Properties predicted by machine learning for real and hypothetical materials

CsLaTa2O7 (P2_1); ML-HSE06 hybrid DFT; optical dielectric constant: 3.8
ZrNI (R-3m); ML-HSE06 hybrid DFT; optical dielectric constant: 6.3
KCO2N5 (Cc); ML-HSE06 hybrid DFT; optical dielectric constant: 2.4
Na2AuS2Cl7 (P-1); ML-r2SCAN meta-GGA; r2SCAN-calculated ε_inf: 3.3
Sr3Si2Ge(ScO3)6 (P4_2/m); ML-r2SCAN meta-GGA; r2SCAN-calculated ε_inf: 3.8
cubic ScF3; ML-HSE06 hybrid DFT; optical dielectric constant: 2.0
K4NbPO6F2 (P-1); ML-HSE06 hybrid DFT; optical dielectric constant: 2.4
CaBe3O4 (Pm-3n); ML-PBEsol+U; optical dielectric constant: 3.4
SO2F2 (Fmm2); ML-HSE06 hybrid DFT; optical dielectric constant: 2.0
SrBr2·6H2O (P321); ML-r2SCAN and r2SCAN+rVV10; optical dielectric constant: 2.5
Al4TlCuO8 (Pc); ML-r2SCAN and r2SCAN+rVV10; optical dielectric constant: 4.1
Ca3Al2Ti3O12 (R-3m); ML-HSE06 hybrid DFT; optical dielectric constant: 3.8
BaGe7P12 (R-3); ML-HSE06 hybrid DFT; optical dielectric constant: 11
Pr2MoO6 (C2/m); ML-r2SCAN meta-GGA; r2SCAN-calculated ε_inf: 4.5
TiMgWO6 (Cmmm); ML-HSE06, on the structure from r2SCAN; optical dielectric constant: 4.9
Na3YSi6O15 (C2/m); ML-r2SCAN and HSE06; optical dielectric constant: 2.4
UV2O8 (I-42m); ML-r2SCAN meta-GGA; r2SCAN-calculated ε_inf: 4.4
AgAl5Se8 (C2); ML-HSE06 hybrid DFT; optical dielectric constant: 5.6
Eu3SbW2O12 (I4_1/a); ML-PBEsol+U; optical dielectric constant: 5.6
Sr3PbI8 (P-1); ML-HSEsol; optical dielectric constant: 4.0
ZnGeS3 (Amm2); ML-HSE06 hybrid DFT; optical dielectric constant: 5.0
Li3VO4·6H2O (R3); ML-HSE06 hybrid DFT; optical dielectric constant: 2.4
BaRhTeO6 (P312); ML-r2SCAN and HSE06; optical dielectric constant: 4.0
KTbS2 (R-3m); ML-r2SCAN and r2SCAN+rVV10; optical dielectric constant: 4.6